Surrogate-model predictions for real and hypothetical materials (not calculations)

## BaCu2Se2 (barium copper selenide) (space group Pnma, orthorhombic)
ML-DFT-r2SCAN results
average electron effective mass: 0.3 mₑ

## Sr3ZrO5 (strontium zirconium oxide) (space group P4/mbm, tetragonal)
ML-r²SCAN+rVV10 results
average electron effective mass: 0.8 mₑ

## AgGa4SbAs2S2 (space group P-4m2, tetragonal)
ML-r²SCAN+rVV10, without spin-orbit coupling, over all directions results
average electron effective mass: 0.09 mₑ

## La2InTaO7 (lanthanum indium tantalum oxide) (space group P-1, triclinic)
ML-DFT-r2SCAN results
average electron effective mass: 1.3 mₑ

## SrCaP2 (space group P-62m)
ML-DFT-r2SCAN results
average electron effective mass: 0.4 mₑ

## Cs8Ni3O8 (cesium nickel oxide) (space group C2/m, monoclinic)
ML-r²SCAN+U results
average electron effective mass: 30 mₑ

## ScGeS3 (space group R-3, rhombohedral)
ML-r²SCAN+rVV10, without spin-orbit coupling, over all directions results
average electron effective mass: 0.9 mₑ

## NaYSnSe4 (sodium yttrium tin selenide) (space group I-4, tetragonal)
ML-r²SCAN+rVV10 results
average electron effective mass: 1.0 mₑ

## BaC2I2O9 (space group P31c, trigonal)
ML-DFT-r2SCAN results
average electron effective mass: 1.4 mₑ

## Ge2O3(TeO3) (space group P31m)
ML-HSE06 with spin-orbit coupling where it matters, over all directions results
average electron effective mass: 0.6 mₑ

## Hg2Hf7O16 (mercury hafnium oxide) (space group Pmmn, orthorhombic)
ML-DFT-r2SCAN results
average electron effective mass: 0.6 mₑ

## LiMg4ScP4O16 (space group P-1, triclinic)
ML-DFT-r2SCAN results
average electron effective mass: 18 mₑ

## CsRbB2Br8 (space group P-3)
ML-r²SCAN+rVV10 results
average electron effective mass: 0.7 mₑ

## LaBiV2O8 (lanthanum bismuth vanadium oxide) (space group I-4m2, tetragonal)
ML-DFT-r2SCAN results
average electron effective mass: 1.8 mₑ

## YBiMoO6 (yttrium bismuth molybdenum oxide) (space group P-31c, trigonal)
ML-DFT-r2SCAN results
average electron effective mass: 0.9 mₑ

## CrSbS (space group P21, monoclinic)
ML-DFT-r2SCAN results
average electron effective mass: 1.5 mₑ